ML-r2SCAN + SOC predicts that monoclinic RbSrNbS₄ [P2₁/m] has a valence-band spin-splitting coefficient α of 0.0000 eV Å.